Estimated by a model fitted to DFT

compound; symmetry; system; functional; result
beta-Ga2O3; C2/m; Mo on Ga's site next to interstitial Li; surrogate HSE; binding energy (positive if they attract) (Mo_Ga(+2) + Li_i(+1) → Mo_Ga–Li_i(+3)) -0.71 eV
monoclinic zirconia; -; fluorine–beryllium complex (F_{O}–Be_{i}); surrogate HSE; binding energy (positive if they attract) (between neutral defects) 0.33 eV